Estimated by a model fitted to DFT

| Compound | Functional | Remark | Result |
|---|---|---|---|
| Ni(001) on N-ended Ti3AlN(001) (antiperovskite structure) | estimated r²SCAN+rVV10 | this method has passed no lab check, and failed one on pairs that react | interface separation energy 4.01 J m⁻² |
| zirconium monosulfide (001) [P4/nmm]/PdHg(110) [P4/mmm] | estimated r²SCAN+rVV10 | - | work of separation per unit area 0.94 J m⁻² |
| Sr<sub>3</sub>GeO(010) [Pnma]/Ba<sub>4</sub>Sb<sub>2</sub>O(001) [I4/mmm] | estimated r²SCAN+rVV10 | - | work of separation per unit area 0.87 J m⁻² |
| F-43m ThNiSn(110) on R-3 CaSnO3(10-14) | estimated r²SCAN+rVV10 | - | work of separation per unit area 2.25 J m⁻² |
| tantalum hemicarbide (0001) [P-3m1]/molybdenum monocarbide (11-20) [P-6m2] | estimated r²SCAN+rVV10 | - | work of separation per unit area 5.32 J m⁻² |
| HoMg(100) [Pm-3m]/LaRh<sub>2</sub>(100) [Fd-3m] | estimated r²SCAN+rVV10 | - | work of separation per unit area 3.31 J m⁻² |
| tetrapalladium sulfide (100) [P-42<sub>1</sub>c]/SmRh(111) [Pm-3m] | estimated r²SCAN+rVV10 | - | work of separation per unit area 3.56 J m⁻² |
| P-6m2 NbN(10-10) on I-4 ZnAl2Te4(100) | estimated r²SCAN+rVV10 | this method failed a lab check: work of separation | work of separation per unit area 0.3 J m⁻² |